Estimates for ideal, clean interfaces

Crystal & Theory & Remark & Result \\
\hline
SrS₂ (100) on top of Cu₂HgSiTe₄ (103) & ML-predicted r2SCAN+rVV10 & - & work of interfacial separation 0.69 J m⁻² \\
Nb (111) on top of InTaO₄ (010) & ML-predicted r2SCAN+rVV10 & this method failed a lab check: work of separation & work of interfacial separation 2.73 J m⁻² \\
P6/mmm NbB2(0001) on Pm-3m RuAl(111) & ML-predicted r2SCAN+rVV10 & - & work of interfacial separation 5.23 J m⁻² \\
Mo (100) on top of Ti₅Si₄ (001) & ML-predicted r2SCAN+rVV10 & - & work of interfacial separation 4.97 J m⁻² \\
Fd-3m YNi2(111) on I4/mmm TaNi2(001) & ML-predicted r2SCAN+rVV10 & - & work of interfacial separation 3.59 J m⁻² \\
CuPd (110)/NiSi (210) (MnP structure) & ML-predicted r2SCAN+rVV10 & this method has passed no lab check, and failed one on pairs that react & work of separation (WoS) 3.5 J m⁻² \\
YNi₂ (110) on top of Ti₅Si₃ (10-10) & ML-predicted r2SCAN+rVV10 & - & work of interfacial separation 4.1 J m⁻² \\
CsF (100) on top of Cu₂ZnSiTe₄ (001) & ML-predicted r2SCAN+rVV10 & - & work of interfacial separation 0.4 J m⁻² \\
I-4 Ni3P(100) on Im-3m Li(110) & ML-predicted r2SCAN+rVV10 & - & work of interfacial separation 2.42 J m⁻² \\
P63/mmc K3Sb(0001) on I-42d ZnCN2(100) & ML-predicted r2SCAN+rVV10 & - & work of interfacial separation 0.99 J m⁻² \\
SrPd₅ (0001) on top of Ta₂C (01-11) & ML-predicted r2SCAN+rVV10 & - & work of interfacial separation 4.2 J m⁻² \\
AlTi₄N₃ (0001) on top of MgO₂H₂ (0001) & ML-predicted r2SCAN+rVV10 & this method failed a lab check: work of separation & work of interfacial separation 0.73 J m⁻² \\
P4/mmm TaRu(110) on Pm-3m ThTe(111) & ML-predicted r2SCAN+rVV10 & - & work of interfacial separation 2.88 J m⁻² \\
I41/amd Sn(100) on Im-3m Fe(110) & ML-predicted r2SCAN+rVV10 & - & work of interfacial separation 2.88 J m⁻² \\
R3m NiS(11-20) on Fd-3m Si(110) & ML-predicted r2SCAN+rVV10 & this method failed a lab check: work of separation & work of interfacial separation 2.39 J m⁻² \\
FeNi₃ (100) on top of LaVO₄ (001) & ML-predicted r2SCAN+rVV10 & this method failed a lab check: work of separation & work of interfacial separation 1.54 J m⁻² \\
Pa-3 CuS2(110) on P4mm BaTiO3(110) & ML-predicted r2SCAN+rVV10 & this method failed a lab check: work of separation & work of interfacial separation 1.04 J m⁻² \\
TaB₂ (10-12) on top of PtAs₂ (110) & ML-predicted r2SCAN+rVV10 & this method failed a lab check: work of separation & work of interfacial separation 2.71 J m⁻² \\
Pnma CaSc2O4(001) on R-3m YOF(0001) & ML-predicted r2SCAN+rVV10 & - & work of interfacial separation 1.04 J m⁻² \\
Rh₂P (111) on top of TaAs₂ (10-1) & ML-predicted r2SCAN+rVV10 & - & work of interfacial separation 1.88 J m⁻² \\
ZrS₃ (001) on top of AlAsO₄ (01-12) & ML-predicted r2SCAN+rVV10 & - & work of interfacial separation 0.28 J m⁻² \\
P6322 Ni3N(0001) on P63/mmc InSe(0001) & ML-predicted r2SCAN+rVV10 & this method failed a lab check: work of separation & work of interfacial separation 1.23 J m⁻² \\
InTe (100) on top of Ba₃Nb₂O₈ (0001) & ML-predicted r2SCAN+rVV10 & this method failed a lab check: work of separation & work of interfacial separation 0.31 J m⁻² \\
ZrTe₃ (10-1) on top of Sb₂S₃ (100) & ML-predicted r2SCAN+rVV10 & this method failed a lab check: work of separation & work of interfacial separation 0.44 J m⁻² \\